rhombohedral Rh<sub>6</sub>BP (R-3) | ML-r²SCAN | estimated bandgap 0.00 eV
cubic Al<sub>15</sub>Si<sub>4</sub> (I-43d) | ML-r²SCAN | estimated bandgap 0.00 eV
Sc2HfC2O (P-3m1) | ML-r²SCAN | estimated bandgap 0.00 eV
monoclinic Rb<sub>6</sub>Cd<sub>2</sub>Sb<sub>2</sub>TeSe (C2) | ML-r²SCAN | estimated bandgap 1.25 eV